Neither calculated nor measured, every value below is a machine-learned model's estimate of what the named method would find. Some random noise has been added.

Density functional theory with ML-predicted HSE06 puts the binding energy (energy released when two neutral defects form a neutral pair) for GaSb (F-43m) with the Ni interstitial sitting right next to the Nb interstitial at 1.22 eV.
With ML-predicted HSE06, the binding energy (neutral pair relative to its separate neutral parts, positive if bound) for the nearest-neighbour configuration of Y occupying one Ge site and one Na atom in an interstitial position in GeO2 (P3121) is 5.0 eV.
Property: neutral-state binding energy; system: one N atom in place of a host S atom immediately neighbouring the Cr interstitial in bulk 2H-MoS2; ML-predicted HSE06 value: 2.3 eV.
Q: What is the ML-predicted HSE06 pairwise binding energy for SnO2 with the Cr_Sn substitutional defect sitting right next to the Ti_i defect (remark: all defects neutral)? A: 3.3 eV.
For the H_O substitutional defect and the Mo_i defect in adjacent positions in the quartz-type GeO2 lattice (remark: all defects neutral), we find the ML-predicted HSE06 binding energy to be 2.7 eV.
The ML-predicted HSE06 defect-pair binding energy for a single Cr interstitial directly beside H at an interstitial site in zinc-blende GaAs (remark: all defects neutral) is 1.6 eV.
The ML-predicted HSE06 value of the pair binding energy (energy of the isolated neutral defects minus that of the neutral pair) for the nearest-neighbour configuration of Ge at a site normally held by Al and a single Au interstitial in zinc-blende AlAs is 0.53 eV.
The defect-pair binding energy (all species neutral, positive for attraction) obtained with ML-predicted HSE06 for a complex of a single Ta atom replacing Cu and La substituting for Cu at nearest-neighbour separation in cuprite Cu2O is 0.9 eV.
For the binding energy (cost of moving the two defects far apart, all species neutral) for a pair of adjacent defects in InGaAs2 (P-4m2) comprising the Sc_Ga substitutional defect and a single Ta atom replacing Ga, the ML-predicted HSE06 value is 0.8 eV.
We report the ML-predicted HSE06 defect binding energy (pair and separate parts all uncharged, positive means bound) for interstitial O as a nearest neighbour of the Si-on-O substitution in La2O3 (P-3m1) as about 3.1 eV.
The ML-predicted HSE06 result for the binding energy (separated minus paired, all defects neutral) of a complex of one Sc atom in place of a host Ti atom and a single Sr vacancy at nearest-neighbour separation in SrTiO3 (I4/mcm) is -0.8 eV.
This section concerns Si occupying one N site next to S occupying one N site in wurtzite AlN, whose neutral-pair binding energy (positive when the pair is more stable than its separate neutral parts) in ML-predicted HSE06 is 3.9 eV.
ML-predicted HSE06 pairwise binding energy for a single Bi atom replacing P immediately neighbouring Mo at an interstitial site in zinc-blende InP (remark: all defects neutral): 0.6 eV.
For a system consisting of a complex of substitutional Sr on the Mo site and the Ru interstitial at nearest-neighbour separation in bulk 2H-MoS2, the ML-predicted HSE06 binding energy (separated minus paired, all defects neutral) is 1.49 eV.
Note on the first-neighbour pair formed by W substituting for B and one Br atom in place of a host N atom in cubic BN: binding energy (separated minus paired, all defects neutral) with ML-predicted HSE06 is -0.2 eV.
